Estimates, from a fitted model

# ML-estimated direct gap [eV]; ML-estimated heat of formation [eV/atom]
Bi$_{1.2}$Sb$_{0.8}$Te$_{3}$: 0.13 -0.14
Zn$_{2}$SnGeP$_{4}$ (I-4): 2.10 -0.29
Ga$_{1.72}$Eu$_{0.28}$O$_{3}$: 3.19 -2.44
K$_{3}$BiCl$_{6}$: 4.77 -1.73
TaSnRh: 2.16 -0.51
Sc0.57Al0.43N: 3.18 -1.89
Si$_{0.8}$Ga$_{0.2}$S: 2.87 -0.64
Na$_{4}$CuSi$_{2}$O$_{7}$: 3.41 -2.40
Rb2Hg3I8: 2.41 -0.74
AgIn0.96Sn0.04O2: 2.94 -1.25
HfCu$_{0.0072}$Ag$_{0.1728}$Se$_{2}$ (P-3m1): 0.86 -1.34
PtCl3O10: 3.55 -0.14
Si$_{3}$Bi$_{3}$Ir (Cm): 0.58 -0.12
As$_{2}$GeO$_{3}$: 3.53 -1.25
Cu0.669K0.223Ga5.503Se7.605: 1.98 -0.78
TiTe$_{2}$O$_{6}$: 3.47 -1.83
RbBa$_{6}$TaIn$_{6}$O$_{18}$: 3.61 -2.53
Cs$_{3}$Na$_{6}$Sn$_{3}$As$_{5}$: 1.16 -0.53
HfZn7N6: 2.19 -0.43
Cs$_{2}$Cd$_{0.7}$Zn$_{0.3}$SnTe$_{4}$: 1.52 -0.77
Ga$_{0.18}$Sb$_{1.82}$Se$_{0.3}$: 0.48 -0.11
LiGa$_{4}$H$_{6}$C$_{6}$O: 3.84 -0.19
Ni$_{0.99}$Sc$_{0.01}$O (Fm-3m): 3.91 -1.27
CsScS$_{2}$: 3.46 -2.01
K$_{2}$Ta$_{4}$O$_{11}$: 4.48 -2.98
AgAuI$_{4}$: 1.02 -0.16
FeGe$_{4}$P$_{4}$: 0.97 -0.22
GeSe$_{0.69}$S$_{0.31}$ (Pnma): 1.30 -0.31
Ge0.68Pb0.32S: 1.44 -0.43
B0.02C0.98: 5.56 -0.01
NiWS$_{4}$ (P2/c): 0.78 -0.55
BaPdS3: 1.74 -1.15